# A fitted model's guesses for possibly hypothetical materials

When monoclinic Ho₂OsIr₂ (space group C2/m) is calculated with ML-DFT-r2SCAN, the electron-phonon resistivity at 300 K is 68 uOhm cm.